Surrogate-model predictions for possibly hypothetical materials

| compound | symmetry | system | functional | remark | result |
|---|---|---|---|---|---|
| amorphous Hf0.5Sc0.5S1.27N0.32 on InAs | - | - | ML-r2SCAN with hybrid band edges | a learned potential made the glass; this method failed a lab check | electron barrier 2.26 eV |
| LaNpO2Cl2 | P4mm | - | ML-r2SCAN meta-GGA | - | mean electron mass 2.22 electron masses |
| Au(111)/SrF$_{2}$(110) interface | - | - | ML-r2SCAN+rVV10 with HSE06 band edges | - | electron barrier 5.23 eV |
| PaAgRb$_{2}$Se$_{4}$ | P2/m | - | ML-r2SCAN+rVV10 | - | mean electron mass 7.2 electron masses |
| amorphous Ga$_{0.29}$In$_{0.03}$Se$_{0.68}$ | - | - | ML-r2SCAN with HSE06's shift | a learned potential made the glass; this method failed a lab check | predicted Tauc gap 1.42 eV |
| SiGe(110) with a VZn$_{3}$ overlayer | - | - | ML-r2SCAN with HSE06 band edges | this method failed a lab check | electron barrier 0.67 eV |
| Rb4Pb3Sn | I-4 | - | ML-r2SCAN meta-GGA | - | shear modulus 6.1 GPa |
| amorphous Si87Ti13 oxide | - | - | an ML model of a learned potential | - | density 2.26 g/cm³ |
| amorphous La57Si27Mg16 oxide | - | - | ML-HSE06 hybrid DFT | a learned potential made the glass | predicted gap with tail states 5.32 eV |
| amorphous Al36B36Ba28 oxide | - | - | ML-r2SCAN+rVV10 | a learned potential made the glass | density 3.63 g/cm³ |
| zinc monosulfide | F-43m | Ag substituting for Zn | ML-r2SCAN meta-GGA | further charges may be stable | transition level above valence band (0/-1) 0.83 eV |
| Mo$_{7}$Y$_{7}$O$_{30}$ | R-3 | - | ML-r2SCAN+U | - | mean linear thermal expansion at 300 K 6.8 ppm/K |
| Bi3BeSe | Cmcm | - | ML-r2SCAN meta-GGA | - | energy of formation -0.10 eV per atom |
| TlPaScGdSe$_{6}$ | P-1 | - | ML-HSE06 hybrid DFT | - | predicted band gap 1.97 eV |
| Ni$_{13}$Sc$_{5}$Zr$_{2}$ | P4/mmm | - | ML-r2SCAN meta-GGA | - | shear modulus 58 GPa |
| ZrF4 | C2/c | (111) surface | ML-r2SCAN+rVV10 | - | surface energy 0.63 J/m² |
| RuKCs$_{2}$OF$_{5}$ | I4mm | - | ML-r2SCAN meta-GGA | - | hole mass 15.8 m_e |
| SrZrO$_{3}$/K$_{0.5}$Ag$_{0.5}$NbO$_{3}$ heterojunction, coherently strained to (001)-oriented SrZrO$_{3}$ | - | - | an ML model of a dielectric-dependent hybrid + spin-orbit coupling | this method failed a lab check | hole barrier from the first layer into the second -0.93 eV |
| Nb$_{7}$Po$_{2}$S$_{12}$ | Cm | - | ML-vdW-DF3-opt2 | - | energy of formation -1.04 eV per atom |
| LaPS | Pnma | N at an interstitial site, at the allowed chemical potentials that minimize its formation energy | ML-r2SCAN with HSE06 band edges | further charges may be stable | formation energy with Fermi level in mid gap 2.96 eV |
| lutetium vanadate | Fmm2 | vanadium vacancy, at the allowed chemical potentials that minimize its formation energy | ML-r2SCAN with HSE06 band edges | further charges may be stable | formation energy with Fermi level in mid gap 6.40 eV |
| Rh$_{4}$HfSc$_{3}$SbTe$_{3}$ | P-43m | H at an interstitial site | an ML model of the study of a defect (r2SCAN, against HSE06's band edges) | further charges may be stable | defect's formation energy in mid-gap, under the growth that favours it 1.77 eV |
| cubic CaO(100)/cubic Mg$_{2}$Sn(110) junction | - | - | ML-r2SCAN+rVV10 with HSE06 band edges | - | valence offset (film less substrate) -3.65 eV |
| Ti$_{5}$YN$_{4}$ | Pmmm | (110) facet | ML-r2SCAN meta-GGA | - | work function 3.06 eV |